Estimated by a model fitted to DFT

| crystal | symmetry | system | theory | result |
|---|---|---|---|---|
| bixbyite In2O3 | Ia-3 | Sc substituting for In paired with Ti substituting for In | ML-HSE06 | energy lowering upon pairing, Sc_In(+1) + Ti_In(+1) → Sc_In–Ti_In(+2) -0.11 eV |
| hafnon, HfSiO4 | - | B_Si-Mo_Hf pair | estimated HSE06 | binding energy for B_Si(-1) + Mo_Hf(-1) → B_Si–Mo_Hf(-2) -0.23 eV |
| 4H-SiC | - | Sn_Si substitutional defect as a nearest neighbour of N at a site normally held by C | ML-predicted HSE06 | binding energy (Fermi level at the conduction band's bottom) 0.52 eV |
| wurtzite AlN | P63mc | 1NN complex of the V_Al defect with Ni at an interstitial site | surrogate HSE06 | binding energy (positive if they attract) (v_Al(0) + Ni_i(+1) → v_Al–Ni_i(+1)) 3.1 eV |